Formula; Space group; Functional; Result
TaO2F; C2/c; ML-DFT-r2SCAN; mean phonon frequency 343 cm-1
SmCaTe6; Amm2, no. 38; ML-DFT-r2SCAN; unscreened intraband plasma energy 5.68 eV
HfPd2C2; P63/mmc; ML-DFT-r2SCAN; cohesive energy per atom 6.21 eV atom⁻¹
K2RbLiThSe4; P1, no. 1; ML-DFT-r2SCAN; energy separation between the two lowest conduction bands 0.51 eV